Predictions of a model fitted to DFT for possibly hypothetical materials (not calculations)

Calculations on the (001) surface of Mg4ZrN4 [P-1] with ML-DFT (r2SCAN) yield a surface energy of 1.44 J/m2.
With ML-DFT-PBEsol, we obtain for the (111) surface of Y3ThBi4 [Cmmm] a surface energy of 0.74 J/m2.
Calculations on the (10-12) trigonal Sn3Se2S surface [P-3m1, trigonal] with ML-r2SCAN+rVV10 yield a surface energy of 0.32 J/m2.
With ML-DFT (r2SCAN), we obtain for the (101) tetragonal CsUNbBi2O9 surface [P422, tetragonal] a surface energy of 0.56 J/m2.